Predictions of a model fitted to DFT for known or invented materials (not calculations).

Crystal & Theory & Remark & Result \\
\hline
GaAsSb (Sb content 25%)/AlAsP (P content 12.5%) interface, strained to GaAs (001) & ML-HSE06 with spin–orbit coupling & this method failed a lab check & CBO (AlAs0.875P0.125 relative to GaAs0.75Sb0.25) -0.02 eV \\
In0.625Al0.1875Ga0.1875As/AlAs interface, strained to AlAs0.3125Sb0.6875 (001) & ML-HSE06 with spin–orbit coupling & this method failed a lab check & CBO (AlAs relative to In0.625Al0.1875Ga0.1875As) 0.53 eV \\
InGaAs (In content 31.25%)/In0.0625Al0.875Ga0.0625P interface, strained to InP (001) & ML-HSE06 with spin–orbit coupling & this method failed a lab check & CBO (In0.0625Al0.875Ga0.0625P relative to In0.3125Ga0.6875As) 0.30 eV \\
GaAs0.1875Sb0.8125/ZnSe on In0.625Al0.375As(001) & ML-HSE06 with spin–orbit coupling & this method failed a lab check & CBO (ZnSe relative to GaAs0.1875Sb0.8125) -0.14 eV \\